Output of a DFT surrogate for known or invented materials (not simulated directly)

ML-r2SCAN+rVV10 predicts that a bilayer of In₂Cl₅ (remark: this method failed a lab check) has a W_sep of 0.205 J m⁻². ML-r2SCAN gives orthorhombic MnTl₄GeS₆ (Cmc2₁) a shear modulus of elasticity of 8.3 GPa. ML-HSE06 + SOC predicts that Al0.625Ga0.375As0.5Sb0.5/In0.4375Ga0.5625P on In0.75Al0.25P(110) (remark: this method failed a lab check) has an E_c(In₀.₄₃₇₅Ga₀.₅₆₂₅P) - E_c(Al₀.₆₂₅Ga₀.₃₇₅As₀.₅Sb₀.₅) of -0.36 eV. ML-r2SCAN predicts that amorphous Hf70Zr20Ti10 oxide (remark: a learned potential made the glass) has a static dielectric constant ε_0 of 20.9. ML-HSE06 + SOC gives In0.6875Al0.1875Ga0.125As/In0.5625Al0.4375As on InP(001) (remark: this method failed a lab check) an E_v(In₀.₆₈₇₅Al₀.₁₈₇₅Ga₀.₁₂₅As) - E_v(In₀.₅₆₂₅Al₀.₄₃₇₅As) of 0.17 eV. ML-DD-RSH-CAM gives a vacancy on the O sublattice in tetragonal Sn₂ZrTiO₆ (tin zirconium titanium oxide) (P4mm) (remark: further charges may be stable) a transition level ε(+/0) measured from the VBM of 2.50 eV. ML-r2SCAN on a learned potential's paths predicts that migration of the Pd interstitial in monoclinic Zr₃NiPd₃Ru intermetallic (Cm) (path: the easiest) has a migration energy of 0.54 eV. ML-r2SCAN predicts that rhombohedral Ba₄CeZr₃O₁₂ (barium cerium zirconium oxide) (R3m) has a formation energy per atom of -3.54 eV/atom. ML-r2SCAN, quasi-harmonic to first order gives hexagonal Al₃TaC₄ (aluminum tantalum carbide) (P6₃/mmc) a r2SCAN-calculated average linear thermal expansivity at T = 300 K of 6.7 ppm/°C. ML-r2SCAN+rVV10 gives monolayer GaS on Ti(0001) a rigid work of separation of 5.99 J m⁻². ML-r2SCAN+rVV10 gives monoclinic Ca₂CdTe₃ (calcium cadmium telluride) (Cc) a lattice contribution to the thermal conductivity at 300 K (directional average, single isotope per element, r2SCAN + BTE) of 1.00 W/m·K. ML-r2SCAN gives Ca3Co2Ga7 (Cmmm) a bare plasma frequency ω_pl of 2.98 eV.